Estimated by a model fitted to DFT

Crystal & Space group & Case & Method & Remark & Result \\
\hline
4H-SiC & - & Cl on C's site next to Pt on Si's site & estimated HSE06 & shallow levels aren't counted & 0/-1 ionization level above the VBM 2.33 eV \\
monoclinic HfO2 & P21/c & Cu_i-N_i complex & estimated HSE06 & shallow levels aren't counted & transition level above valence band (0/-2) 3.47 eV \\
wurtzite AlN & - & Cl in place of one N atom next to Cl at a N site & ML-HSE06 & shallow levels aren't counted & +2/+1 charge-state transition energy above the VBM 4.69 eV \\
monoclinic ZrO2 & P21/c & P at a Zr site beside F in place of one O atom & ML-HSE06 & shallow levels aren't counted & -2/-4 charge-state transition energy above the VBM 5.06 eV \\